Estimated by a model fitted to DFT

SiC (P63mc), In migration by the interstitial mechanism, 4H, charge -1 by surrogate HSE06 -> migration barrier 2.24 eV